# Machine-learning estimates for materials that may not exist

Q: What does ML-HSE06+SOC give for In0.125Ga0.875As0.1875P0.8125/AlP on GaP(001) (remark: this method failed a lab check)?
A: The VBO (In0.125Ga0.875As0.1875P0.8125 − AlP) is 0.84 eV.